Surrogate-model predictions (not calculations)

| Compound | Symmetry | Functional | Remark | Highest Γ-point phonon frequency [cm-1] |
|---|---|---|---|---|
| rhombohedral Ba2CoSbO6 | #148 | ML-r2SCANh | without LO-TO splitting | 709 |